Estimated by a model fitted to DFT

We ran ML-predicted r2SCAN+rVV10 on Pd(001) on Ta-ended TaN(10−11) (tungsten carbide structure) (remark: this method has passed no lab check, and failed one on pairs that react) and found that its reversible work per unit area to separate the interface into two free surfaces is 5.15 J m⁻².